# ML estimates for materials that may not exist

ML-RPBE predicts that the RbErTe2 (0001) surface (space group R-3m, #166) has a H adsorption energy (RPBE) of 1.03 eV.
an ML model of the study of adsorption in HSE06+D4 (starting from r2SCAN's structures) predicts that the (10-10) surface of CuO (space group P63mc) has an OH adsorption energy (HSE06+D4) of 0.98 eV.
ML-RPBE gives the (031) surface of AlSi3 (space group Pmmn) a C adsorption energy (RPBE) of 2.63 eV.
ML-RPBE gives the (102) surface of Ni9Sn2Ge (space group P4/mmm) a ΔE_ads(CO) at the RPBE level of -1.81 eV.
an ML model of the study of adsorption in HSE06+D4 (starting from r2SCAN's structures) gives the Ca2PbZrO6 (01-1) surface (space group P-1, #2) a HSE06+D4 adsorption energy of hydrogen of -1.72 eV.
ML-RPBE predicts that the YBi3C4 (001) surface (space group P21/m, #11) has a H adsorption energy (RPBE) of 0.32 eV.
ML-r2SCAN meta-GGA predicts that the Nb3Mo2Pd (110) surface (space group P4/mmm, #123) has a CO adsorption energy (r2SCAN) of -2.74 eV.
an ML model of the study of adsorption in HSE06+D4 (starting from r2SCAN's structures) gives the LaBO3 (10-14) surface (space group R-3c, #167) an OH adsorption energy (HSE06+D4) of 1.73 eV.
ML-r2SCAN meta-GGA predicts that the (10-11) surface of CaZn2P2 (space group P-3m1) has a ΔE_F* (r2SCAN) of -0.39 eV.
ML-RPBE predicts that the FeGe2 (102) surface (space group Pnma, #62) has a C adsorption energy (RPBE) of 2.78 eV.
an ML model of the study of adsorption in HSE06 (starting from r2SCAN's structures) gives the MgGaSbTe (11-20) surface (space group R3m, #160) a hybrid-DFT (HSE06) adsorption energy for *Cl of -0.81 eV.
an ML model of the study of adsorption in HSE06+D4 (starting from r2SCAN's structures) predicts that the Lu3Fe4Al4 (015) surface (space group Immm, #71) has a HSE06+D4 adsorption energy of hydrogen of -0.99 eV.
ML-RPBE gives the Pd6PtAu (021) surface (space group Cmmm, #65) a ΔE_ads(CO) at the RPBE level of -1.69 eV.
ML-RPBE gives the (061) surface of Sr6LaAl2Zn7 (space group Cmmm) a S adsorption energy (RPBE) of -2.70 eV.
an ML model of the study of adsorption in HSE06 (starting from r2SCAN's structures) gives the W2Si (111) surface (space group Cmcm, #63) a hybrid-DFT (HSE06) adsorption energy for *H of -0.99 eV.
an ML model of the study of adsorption in HSE06+D4 (starting from r2SCAN's structures) predicts that the Zr5Sc4 (10-10) surface (space group P63/mcm, #193) has a HSE06+D4 adsorption energy of hydrogen of -1.35 eV.